A fitted model's guesses for known or invented materials.

| Crystal | Space group | Theory | Result |
|---|---|---|---|
| CaBa₃Te₄ | Cmmm, #65 | ML-vdW-DF-cx | estimated E_g 1.45 eV |
| Cr₃RbO₈ | P-3, #147 | ML-r2SCAN | hole effective mass 13.3 m_e |